Machine-learning estimates, not calculations

Task: estimate the ML-r2SCAN+rVV10 result for Fm-3m Rh2P(100) on P-3m1 CaCd2As2(0001) (remark: this method failed a lab check: work of separation).
Answer: work of separation 2.32 J/m²

Task: estimate the ML-r2SCAN+rVV10 result for Fe<sub>3</sub>Al(110) on top of Li<sub>2</sub>Te(111) (remark: this method failed a lab check: work of separation).
Answer: work of separation 0.8 J/m²

Task: estimate the ML-r2SCAN+rVV10 result for V<sub>2</sub>C(110) on top of FeNi(001).
Answer: work of separation 4.44 J/m²

Q: What does ML-r2SCAN+rVV10 give for ScRh<sub>3</sub>(111) on top of Ti<sub>5</sub>Al<sub>2</sub>C<sub>3</sub>(0001)?
A: The work of separation is 4.96 J/m².

Q: What does ML-r2SCAN+rVV10 give for FeCo(110) on top of AgBr(100) (remark: this method failed a lab check: work of separation)?
A: The work of separation is 1.28 J/m².

Q: What does ML-r2SCAN+rVV10 give for BaTi<sub>2</sub>O<sub>5</sub>(10-1) on top of AgBr(110)?
A: The work of separation is 0.8 J/m².

Task: estimate the ML-r2SCAN+rVV10 result for Au(111) on top of NiB(110).
Answer: work of separation 2.59 J/m²

Task: estimate the ML-r2SCAN+rVV10 result for TaAs<sub>2</sub>(20-1) on top of PdGa(100).
Answer: work of separation 1.84 J/m²